# A fitted model's guesses for real and hypothetical materials

We ran ML-r2SCAN+rVV10 on CsCaInBr6 [#115] (at a temperature of 300 K) and found that its 50% quantile of the κ_L-weighted phonon frequency distribution is 23.8 cm-1. When potassium thioarsenite [#198] (at a temperature of 300 K) is calculated with ML-r2SCAN+rVV10, the 50% quantile of the κ_L-weighted phonon frequency distribution is 27.6 cm-1. We ran ML-r2SCAN on EuTa3C2O10 [#36] (at a temperature of 300 K) and found that its 50% quantile of the κ_L-weighted phonon frequency distribution is 49.2 cm-1. We ran ML-r2SCAN on Sr10Cu3P12S4O39 [#6] (at a temperature of 300 K) and found that its 50% quantile of the κ_L-weighted phonon frequency distribution is 39.3 cm-1. When Al5V2P3Se6 [Pmm2] (at 300 K) is calculated with ML-r2SCAN, the 50% quantile of the κ_L-weighted phonon frequency distribution is 60.5 cm-1. We ran ML-r2SCAN on CaPdTeO6 [#149] (at a temperature of 300 K) and found that its 50% quantile of the κ_L-weighted phonon frequency distribution is 86.9 cm-1. We ran ML-r2SCAN on AgRuO(PO4) [#15] (at a temperature of 300 K) and found that its 50% quantile of the κ_L-weighted phonon frequency distribution is 82.4 cm-1. When Ta2Ir2AlSb [I-42d] (at 300 K) is calculated with ML-r2SCAN, the 50% quantile of the κ_L-weighted phonon frequency distribution is 63.7 cm-1.